| crystal | symmetry | method | elastic constant (C44) [GPa] |
|---|---|---|---|
| C3H5YO2SeZn | P212121 | ML-r2SCAN+rVV10 | 18.5 |
| Sr3Sn4Zn4 | P32, trigonal | ML-DFT (r2SCAN) | 28.9 |
| Pd8Al2Sb | C2/m | ML-DFT (r2SCAN) | 57.2 |
| Ba2Sr3As3 | P63/mcm | ML-r2SCAN+rVV10 | 20.1 |
| Co5Al8 | R3m, rhombohedral | ML-DFT (r2SCAN) | 87.0 |
| Hf9Sc3In4Au8 | Cmcm, orthorhombic | ML-DFT (r2SCAN) | 57.4 |
| Se3La | Pm-3m, cubic | ML-DFT (r2SCAN) | 13.9 |
| CuPdO2 | R-3m, rhombohedral | ML-r2SCAN+U | 24.3 |
| Mn3Cr3Ni2PdPt19 | C2, monoclinic | ML-DFT (r2SCAN) | 102.1 |
| Ce2Ni12As7 | P-6 | ML-DFT (r2SCAN) | 53.3 |
| Sc7Mn3GaCu4 | P4/mmm, tetragonal | ML-DFT (r2SCAN) | 55.9 |
| SrCd(SeO3)2 | P21/c | ML-DFT (r2SCAN) | 25.5 |
| CoV3S6 | P-1, triclinic | ML-DFT (r2SCAN) | 51.6 |
| BaNi(SiO3)2 | R-3, rhombohedral | ML-r2SCAN+U | 29.8 |
| Cu3SrY2O9 | P-3m1, trigonal | ML-DFT (r2SCAN) | 71.8 |
| BaAu2Si2 | I4/mmm, tetragonal | ML-DFT (r2SCAN) | 53.4 |